Estimates for ideal, clean interfaces

Calculations on hcp Er(10-11) covered by AuCu3-type TmIn$_{3}$(111) with ML-r²SCAN+rVV10 yield an ideal work of separation of 2.33 J m⁻². Calculations on orthorhombic Zr$_{3}$AlN(021) covered by tetragonal WSi$_{2}$(001) with ML-r²SCAN+rVV10 yield an ideal work of separation of 4.02 J m⁻².